Estimated by a model fitted to DFT

crystal; functional; remark; ideal work of separation (W_sep) [J/m^2]
Ta₂B(211)/SrO(100) junction; estimated r²SCAN+rVV10; this method failed a lab check: work of separation; 1.42
TbZn(100)/hexagonal YSi₂(112̄0) junction; estimated r²SCAN+rVV10; -; 2.43
I41md NbAs(001) on P63/mmc AuSn(10-10); estimated r²SCAN+rVV10; -; 2.76
MoP(101̄1)/Ga(100) junction; estimated r²SCAN+rVV10; -; 2.45
A15 W(111)/Sb₂Te₃(0001) junction; estimated r²SCAN+rVV10; this method failed a lab check: work of separation; 3.02
Pm-3m Ni3Ge(110) on R-3m PdCoO2(01-15); estimated r²SCAN+rVV10; -; 3.08
TiAl(001)/LaBr₃(101̄0) junction; estimated r²SCAN+rVV10; this method failed a lab check: work of separation; 0.81
hexagonal La(0001)/V₃Si(111) junction; estimated r²SCAN+rVV10; -; 2.94